# Output of a DFT surrogate for possibly hypothetical materials

[ML-r²SCAN] ZnLa4Te3 in R-3m: heat of formation = -1.4 eV atom⁻¹
[ML-r²SCAN] In2Rh3Ti2 in R-3m: heat of formation = -0.7 eV atom⁻¹
[ML-r²SCAN] RhWCoNb in P4mm: heat of formation = -0.1 eV atom⁻¹
[ML-r²SCAN] PdNi2Y5 in I4/mcm: heat of formation = -0.4 eV atom⁻¹
[ML-r²SCAN] In5Zn3 in P-1: heat of formation = 0.1 eV atom⁻¹
[ML-r2SCAN+U] Co3FeLi4GeO10 in C2: heat of formation = -1.8 eV atom⁻¹
[ML-HSE06] Ta4Li3NaO12 in P-1: heat of formation = -2.7 eV atom⁻¹
[ML-r²SCAN] SnNb8Ta3Se20 in F-43m: heat of formation = -0.9 eV atom⁻¹
[ML-r²SCAN] ScAgBaS3 in P21/m: heat of formation = -1.8 eV atom⁻¹
[ML-r²SCAN] PbHfF6 in R-3m: heat of formation = -3.5 eV atom⁻¹
[ML-r2SCAN+rVV10] MgSO4 (magnesium sulfate) in P6222: heat of formation = -2.1 eV atom⁻¹
[ML-HSE06] Ca5PbO6 in C2/m: heat of formation = -2.7 eV atom⁻¹
[ML-r2SCAN+rVV10] BiFeYLa2 in P4/mmm: heat of formation = -0.5 eV atom⁻¹
[ML-r²SCAN] PtRuTa2Ge2 in Pm: heat of formation = -0.6 eV atom⁻¹
[ML-r²SCAN] Hg3O4 in C2/c: heat of formation = -0.2 eV atom⁻¹
[ML-r2SCAN+rVV10] ZnBeRb2P2 in Ibam: heat of formation = -0.5 eV atom⁻¹